| formula | space group | system | method | result |
|---|---|---|---|---|
| Ca4ScTaGaSbO12 | P2_1/c | - | ML-r2SCAN+U | electron effective mass 1.05 m₀ |
| MgGa2GeN4 | I-42m | neutral N vacancy (V_N), N-rich | ML-r²SCAN | defect formation energy 3.77 eV |